Surrogate-model predictions

formula & functional & interfacial work of separation [J m-2] \\
\hline
film of R-3m B6As(10-11) on Pbcn Rh2S3(001) & estimated r2SCAN+rVV10 & 3.13 \\